Output of a DFT surrogate (not simulated directly)

We ran ML-r2SCAN on a ZrZn₂ contact on Ga₂AsP(001) and found that its specific interface energy γ_i is 0.06 J/m^2.

We ran ML-r2SCAN on the (0001) face of Ag₂Ga₁₀Zn₃ [P3̄] and found that its E_vac − E_F is 4.20 eV.

We ran ML-r2SCAN on La3Al13GaN17 [P21] (temperature: 300) and found that its isotope-pure κ_ph at T = 300 K, averaged over directions (BTE, r2SCAN) is 11.6 W/m·K.

We ran an ML model of the study of adsorption in HSE06+D4 (starting from r2SCAN+rVV10's structures) on the (110) surface of Co2RhAl [Fm-3m] and found that its adsorption energy of hydrogen from HSE06 with the D4 dispersion correction is -0.77 eV.